Hf₃Ti₈Nb₃P₆N₂ [Pma2] / ML-r²SCAN+rVV10 / shear modulus: 110 GPa